Estimates, from a fitted model

# ML-estimated thermal conductivity [W/m·K]; ML-estimated atomic volume Ω [Å^3]; ML-estimated bulk modulus [GPa]; ML-estimated linear thermal expansion coefficient [×10⁻⁶ K⁻¹]
TaSm3O7 = 1.18 13.94 140 9.1
V2NiCo2O8 = 2.89 11.10 120 9.5
In2Cr = 12.9 20.0 63 19.9
Gd2BaO4 = 1.76 16.25 110 11.7
In3CsTe3Se2 = 0.54 36.3 18 16.5
ScGaS3 = 3.30 21.9 45 9.8
Cd2Si = 7.4 21.9 63 16.2
Yb2BaS4 = 1.43 24.6 64 12.7